Estimates for ideal, clean interfaces

Fm-3m Co2MnGa(110) on P21/m Bi2In4S9(100)
functional: ML-estimated r²SCAN+rVV10
remark: this method failed a lab check: work of separation
work of separation (WoS): 1.17 J m⁻²

orthorhombic PdSi (101) deposited on orthorhombic LaRh (001)
functional: ML-estimated r²SCAN+rVV10
work of separation (WoS): 2.55 J m⁻²

NiAs-type RhTe (10-10) deposited on cubic AuZn (111)
functional: ML-estimated r²SCAN+rVV10
work of separation (WoS): 1.5 J m⁻²

hexagonal MnTe (10-10) deposited on P-AuBr (001)
functional: ML-estimated r²SCAN+rVV10
work of separation (WoS): 0.23 J m⁻²

Ca (111) on a PbWO₄ (101) (scheelite type) substrate
functional: ML-estimated r²SCAN+rVV10
remark: this method failed a lab check: a work of adhesion's change between two substrates
interfacial cleavage energy: 1.35 J m⁻²

Pm-3m YZn(100) on P4/mbm Hf3Ge2(100)
functional: ML-estimated r²SCAN+rVV10
work of separation (WoS): 3.28 J m⁻²

tetragonal TaO₂ (100) deposited on β-W (110)
functional: ML-estimated r²SCAN+rVV10
work of separation (WoS): 2.37 J m⁻²

NaTl-type LiGa (110) deposited on cubic CaS (100)
functional: ML-estimated r²SCAN+rVV10
remark: this method failed a lab check: work of separation
work of separation (WoS): 0.52 J m⁻²

β′-TaRu (101) deposited on tetragonal Ti₃Ge (110)
functional: ML-estimated r²SCAN+rVV10
work of separation (WoS): 3.66 J m⁻²

orthorhombic BaAg₂ (011) deposited on cubic LaMg (110)
functional: ML-estimated r²SCAN+rVV10
work of separation (WoS): 1.27 J m⁻²

hexagonal MgB₂ (0001) deposited on rhombohedral NaHoS₂ (0001)
functional: ML-estimated r²SCAN+rVV10
remark: this method failed a lab check: work of separation
work of separation (WoS): 0.66 J m⁻²

Cmmm BiTi8O7(010) on R-3m RbLaS2(0001)
functional: ML-estimated r²SCAN+rVV10
remark: this method failed a lab check: work of separation
work of separation (WoS): 0.47 J m⁻²